Machine-learning estimates, not calculations

When Sr substituting for In beside Sc on the Zn site in InGaZnO4 in P2/m (an ordered alloy) is calculated with ML-predicted HSE06, the binding energy (Fermi level at the valence band's top) is -0.13 eV.
We ran estimated HSE06 on the 1NN complex of the Fe_Ge substitutional defect with one Ge atom in place of a host O atom in rutile GeO2 and found that its equilibrium binding energy at the conduction band's bottom is -0.28 eV.
When an extra Ni atom between lattice sites as a nearest neighbour of P substituting for Si in HfSiO4 in I41/amd is calculated with ML-HSE06, the neutral binding energy is 1.32 eV.
We ran ML-HSE06 on calcium replacing a cadmium atom paired with iodine replacing a tellurium atom in zinc-blende CdTe and found that its complex binding energy with E_F at mid-gap is 0.18 eV.